| compound | symmetry | method | remark | result |
|---|---|---|---|---|
| Ba3LaCuAs4 | Pc | ML-r²SCAN | - | static dielectric constant 22 |
| a-(SiO2)0.74(TiO2)0.26 | - | ML-HSE | a learned potential made the glass | predicted bandgap with tail states 4.9 eV |